Surrogate-model predictions

formula, theory, remark, work of separation [J/m²]
Pnma CuSbS₂(001) grown on P-3m1 MgI₂(0001), estimated r2SCAN+rVV10, -, 0.2
Pm-3n W(110) grown on Im-3m Li(110), estimated r2SCAN+rVV10, -, 2.4
F-43m NiMnSb(111) grown on C2/c Pd₅B₂(100), estimated r2SCAN+rVV10, -, 3.4
P-3m1 Tm₂O₂S(0001) grown on P-6m2 GaSe(0001), estimated r2SCAN+rVV10, -, 0.5
P-62m Pd2Si(10-10) on C2 Ni5Ge3(100), estimated r2SCAN+rVV10, -, 3.4
Fd-3m NdPt₂(110) grown on Fm-3m Al(100), estimated r2SCAN+rVV10, -, 3.4
P4/mmm CoPt(101) on I4/mmm Th2N2Te(101), estimated r2SCAN+rVV10, this method failed a lab check: work of separation, 1.2
P6₃/mmc Pm(0001) grown on Fd-3m PrPt₂(110), estimated r2SCAN+rVV10, -, 3.2
Im-3m W(110) grown on R-3m AgScO₂(01-12), estimated r2SCAN+rVV10, this method failed a lab check: work of separation, 2.4
P4/mmm BaNb₇O₉(001) grown on P-6m2 TaN(10-10), estimated r2SCAN+rVV10, -, 1.9
P6₃/mmc Er(0001) grown on Cmcm ZrSi₂(001), estimated r2SCAN+rVV10, -, 3
P6₃/mmc Co(10-10) grown on F-43m InP(111)B, estimated r2SCAN+rVV10, this method failed a lab check: work of separation, 2.7
Pnma Cr₃C₂(001) grown on Fd-3m Co₃O₄(100), estimated r2SCAN+rVV10, this method failed a lab check: work of separation, 4.5
P6₃/mmc Ti(0001) grown on Fm-3m ZrO₂(111), estimated r2SCAN+rVV10, this method failed a lab check: work of separation, 2.8
Pbcn FeAl₃Si₂(110) grown on P4₂/m La₂Pd₂O₅(110), estimated r2SCAN+rVV10, this method failed a lab check: work of separation, 1.9
Ta-ended Ta₂N(0001)–Pt₃Sn(111) interface, estimated r2SCAN+rVV10, "this method has passed no lab check, and failed one on pairs that react", 5.5
Pm-3m ZrRh₃(110) grown on Pmn2₁ AgCd₂GaS₄(100), estimated r2SCAN+rVV10, this method failed a lab check: work of separation, 2.3
R-3 NiTiO₃(0001) grown on R-3m Sb₂Te₃(0001), estimated r2SCAN+rVV10, -, 0.6
I4₁md TaP(101) grown on I-4 Ni₃P(100), estimated r2SCAN+rVV10, -, 3.4
Pm-3m AuZn(110) on P42/mnm MgH2(100), estimated r2SCAN+rVV10, this method failed a lab check: work of separation, 1.1
Fm-3m PrH₂(111) grown on P4₂/mnm Ti₂N(110), estimated r2SCAN+rVV10, -, 2.1
C2/m Ga₂O₃(100) grown on C2/c V₂Se₉(110), estimated r2SCAN+rVV10, -, 0.2
P6₃/mmc Zn(0001) grown on P-3m1 MgAl₂C₂(0001), estimated r2SCAN+rVV10, this method failed a lab check: work of separation, 1.2
F-43m NiMnSb(111) grown on Fm-3m SrO(100), estimated r2SCAN+rVV10, this method failed a lab check: work of separation, 1.4
Fm-3m ScSb(100) grown on Fm-3m CrN(100), estimated r2SCAN+rVV10, this method failed a lab check: work of separation, 1.3
P6₃/mmc Os(0001) grown on R-3m RbNdO₂(0001), estimated r2SCAN+rVV10, this method failed a lab check: work of separation, 0.6
Pm-3m LaMg(110) grown on Fm-3m BaF₂(111), estimated r2SCAN+rVV10, this method failed a lab check: work of separation, 0.7
Fdd2 Sr₃As₄(110) grown on Cmme Pb₂OClF(010), estimated r2SCAN+rVV10, -, 0.8
Fm-3m Au(111) grown on Pm-3m NbIr₃(110), estimated r2SCAN+rVV10, -, 3.4
Fd-3m LiGa(111) grown on Fm-3m VH₂(111), estimated r2SCAN+rVV10, -, 1.1
Fm-3m InTe(110) grown on Fd-3m MgRh₂O₄(110), estimated r2SCAN+rVV10, this method failed a lab check: work of separation, 2.4
Pm-3m YPd₃(111) grown on R-3m Bi₃Se₄(0001), estimated r2SCAN+rVV10, -, 1.6